Predictions of a model fitted to DFT (not simulated directly).

When non-crystalline Sb<sub>41</sub>Te<sub>43</sub>S<sub>16</sub> (at.%) is calculated with ML-r²SCAN+rVV10 (remark: a learned potential made the glass), the Young's modulus is 20.5 GPa.

We ran ML-r²SCAN with HSE06's shift on non-crystalline Zr<sub>0.61</sub>Ga<sub>0.39</sub>O<sub>0.671</sub>N<sub>0.756</sub> (remark: a learned potential made the glass; this method failed a lab check) and found that its estimated Tauc gap is 3.06 eV.